crystal & symmetry & theory & interband ε2 (3 eV) \\
\hline
Y2Au3Zn2 & Cmcm & ML-r²SCAN & 8.0 \\
La3Pt7Zn2 & R-3m, no. 166 & ML-r²SCAN & 14.2 \\